# Surrogate-model predictions for possibly hypothetical materials

According to ML-r²SCAN+rVV10 with HSE06 band edges, a vacancy on the Te sublattice in orthorhombic HgZn2Te3 (Cmc21) (defect formation energy minimized over growth conditions) (remark: further charges may be stable) has a formation energy (EF = Eg/2) of 1.7 eV.

At the ML-r²SCAN level, a-(SnO2)0.733(Ga2O3)0.111(ZnO)0.156 (remark: a learned potential made the glass) shows a DC dielectric constant of 14.

According to ML-r²SCAN+rVV10 with HSE06 band edges, the Bi(0001)/SiO2(001) (α-cristobalite structure) interface has a barrier height ΦBn of 3.0 eV.

According to ML-r²SCAN, tetragonal BaCoMg6 (P4/mmm) has a formation energy per atom of 0.1 eV atom⁻¹.

At the ML-r²SCAN+rVV10 level, ML HfSe2 on a VTe2 electrode shows an ideal work of separation (unrelaxed) of 0.3 J/m2.

At the ML-r²SCAN level, BeMn on amorphous ZrO2 (remark: a learned potential made the glass) shows a work of separation W_sep without relaxation of 3.0 J/m2.

According to ML-r²SCAN, a (010)-oriented orthorhombic Rb4Mg3H10 surface (Cmce) (from the bulk band edges) has an ionization potential (IP) of 3.8 eV.

According to an ML model of the study of a defect (r²SCAN+rVV10, against HSE06's band edges, with one trapped carrier's self-interaction removed), Ti on In's site in InP (F-43m) (remark: further charges may be stable) has an E_f(defect) at EF = (EV + EC)/2 for the most favorable chemical potentials of 1.7 eV.

According to ML-HSE06+SOC, an InAsP (31.25% P)/GaAsSb (37.5% Sb) heterostructure, pseudomorphic on InP(001) (remark: this method failed a lab check) has a conduction band offset Ec(second layer) − Ec(first layer) of 0.4 eV.

According to ML-r²SCAN, a La2Sn5 contact to Si(001), with As segregation has an interfacial energy of 0.4 J/m2.

According to an ML model of the study of a defect (r²SCAN+rVV10, against HSE06's band edges), Te in an interstitial position in trigonal Bi4As2Se3 (P-3m1) (remark: further charges may be stable) has an E_f(defect) at EF = (EV + EC)/2 for the most favorable chemical potentials of 1.6 eV.

At the ML-r²SCAN level, orthorhombic Eu3Sc4Ag3Sb2As3 (Fmm2) shows a shear modulus of 36 GPa.

At the ML-r²SCAN level, monoclinic PdThS3 (C2/m) shows a clamped-ion permittivity ε∞ computed with the r2SCAN functional of 10.

According to ML-r²SCAN, the interface between crystalline In3WC4 and amorphous Al2O3 (remark: a learned potential made the glass) has a work of separation W_sep without relaxation of 1.1 J/m2.

According to ML-r²SCAN+rVV10 with HSE06 band edges, a film of trigonal Sc2C(01-11) on rhombohedral MgTiO3(0001) (remark: this method failed a lab check) has a barrier height ΦBn of 0.5 eV.

According to ML-r²SCAN, a dilute Al impurity in Au has a ΔH_sol (elemental solute reference) of -0.8 eV.

According to ML-r²SCAN+rVV10, amorphous Hf46Zr39Ge15 oxide (remark: a learned potential made the glass) has a dens. of 7.2 g/cc.

At the ML-HSE06 level, GaCu2BS2N2 (P63mc) shows a predicted bandgap of 0.0 eV.

According to ML-r²SCAN+rVV10, amorphous Ni94Te6 oxide (remark: a learned potential made the glass) has a modulus of elasticity of 98 GPa.

At the ML-r²SCAN+U level, triclinic BaMgVF6 (P1) (remark: without LO-TO splitting) shows an ω_max(Γ) of 528 cm⁻¹.

At the ML-r²SCAN+rVV10 level, orthorhombic AgMg2ScS4 (Cmmm) shows a shear modulus of 44 GPa.

At the ML-HSE06+SOC level, a ZnCdSe (50% Zn)/In0.125Al0.875As0.6875Sb0.3125 heterostructure, pseudomorphic on In0.375Ga0.625As(001) (remark: this method failed a lab check) shows a valence band offset Ev(first layer) − Ev(second layer) of -0.9 eV.

At the ML-HSE06 level, the O self-interstitial in tetragonal BaW4O8(PO4)2 (I-42m) (remark: further charges may be stable) shows a charge-state transition level (0/-) referenced to the VBM of 1.4 eV.

According to ML-r²SCAN+rVV10 with HSE06 band edges, a film of hexagonal GaN(10-10) on trigonal Er2O2Se(01-11) (remark: 4f levels left out) has a valence band offset Ev(film) − Ev(substrate) of -0.9 eV.

According to ML-r²SCAN with HSE06 band edges, a WSi2 contact to Ge(110) (remark: this method failed a lab check) has a barrier height ΦBn of 0.6 eV.

At the ML-BEEF-vdW level, orthorhombic Sc3IrZn2 (Cmmm) shows a predicted bandgap of 0.0 eV.

At the ML-r²SCAN level, an amorphous SiO2/HfO2 gate stack with 50% Mo–50% Sc oxide dipole layer (remark: a learned potential made the glass; this method failed a lab check; the HfO2 is largely crystalline) shows a threshold-voltage change (ΔVTH) of -0.16 V.

According to ML-r²SCANh, trigonal CuScO2 (P3m1) (remark: without LO-TO splitting) has an ω_max(Γ) of 668 cm⁻¹.

At the ML-r²SCAN+U level, triclinic Mn12O17F7 (P1) shows a predicted bandgap of 0.4 eV.

At the ML model of a dielectric-dependent hybrid+SOC level, NaNbO3/CaSnO3 on SrSn0.5Ti0.5O3(001) (remark: this method failed a lab check) shows a conduction band offset Ec(second layer) − Ec(first layer) of 0.8 eV.

At the ML-r²SCAN level, TiAl on SiGe(001) shows an interfacial energy of 0.4 J/m2.

At the ML model of a dielectric-dependent hybrid+SOC level, a Sr0.5Pb0.5HfO3/PbZr0.75Sn0.25O3 heterostructure, pseudomorphic on AgNbO3(001) (remark: this method failed a lab check) shows a valence band offset Ev(first layer) − Ev(second layer) of 0.2 eV.